Calculated results with some random noise added

Compound & Symmetry & Case & Theory & Remark & Result \\
\hline
monoclinic HZO & Pc & substitutional Y on the Hf site paired with substitutional Ta on the Hf site, ordered alloy structure & approximate HSE06 hybrid DFT & - & transition level above valence band (0/-1) 4.97 eV \\
A-type lanthana & - & substitutional Y on the La site paired with substitutional Sr on the La site & approximate HSE06 hybrid DFT & the host may rearrange around Sr_La–Y_La(+1); the host may rearrange around Sr_La(+1) & binding energy (positive if they attract) (Fermi level at the host's own trapped hole's level) -0.1 eV \\